Q: What does ML-DFT (r2SCAN) give for the (10-10) surface of YHf4V2Fe2Si7 (P-6)?
A: The vacuum work function is 4.09 eV.

Q: What does ML-hybrid DFT (HSE06) give for Li3ScSb2 (P-3m1)?
A: The estimated band gap is 0.00 eV.

Task: estimate the ML-r²SCAN+rVV10 with HSE06 band edges result for a film of Pm-3m KMgF3(100) on P-43m Cu3TaSe4(110).
Answer: VBO (KMgF3 relative to Cu3TaSe4) -4.45 eV

Task: estimate the ML-hybrid DFT (HSE06) result for a (100)-oriented surface of BaMgVO(PO4)2 (P2_1/c) (from the bulk band edges).
Answer: IP 8.11 eV

Q: What does ML-r²SCAN+rVV10 give for the neutral tellurium vacancy in Ba4As2Te (I-42d) (tellurium chemical potential at its upper limit)?
A: The formation energy E_f is 4.60 eV.

Q: What does ML-r²SCAN+rVV10 give for a film of F-43m AlSb(100) on Pm-3m Cu3Au(100) (remark: this method failed a lab check)?
A: The work of separation (WoS) is 2.33 J m-2.

Task: estimate the ML-r²SCAN+D3 result for amorphous Se-Sb-As (47 at.% Sb and 3 at.% As, balance Se) (remark: a learned potential made the glass).
Answer: estimated bandgap energy with band tails omitted 1.27 eV

Task: estimate the ML-DFT (r2SCAN) result for α-FeSi2 on top of CdTe(001).
Answer: interfacial energy 1.79 J m-2